Estimates, from a fitted model

For each compound: ML-estimated fundamental gap [electronvolts]; ML-estimated thermal conductivity κ [W/(m K)]; ML-estimated indentation hardness [HV]
NaMg₀.₄Ni₀.₆F₃, 5.52 2.84 281
I4₁/amd Sc₀.₉₈Eu₀.₀₂PO₄, 7.07 11.0 1164
Ag₀.₀₈Cu₁.₉₂O, 2.24 4.00 200
As1 Ba1 Rb1, 1.05 0.84 138
Al1 P1 S1 Zn1, 2.86 12.4 535
Ag1 Pb1 Se3 Tb1, 1.21 0.58 128
Dy2 K2 S10 Ti3, 1.16 0.98 247
Al2 Cd1 Cl8, 5.78 0.84 93
N6 Nb1 O19 P1, 3.51 1.88 151
F-43m Au0.95Ga0.05O, 1.19 3.70 344
Al1 Cs1 Se6 Sn2, 2.11 0.53 210
Bi2Te0.2Cu0.15Se2.8, 0.59 0.62 112
Ag3 Cu8 S6, 1.48 0.55 67
Al1 Ba1 Ga1 Se4 (I4̄), 3.30 1.12 238
CuBSe, 1.93 5.4 575
Rb₂Sn₀.₉₇Fe₀.₀₆I₅.₉₄, 1.30 0.425 65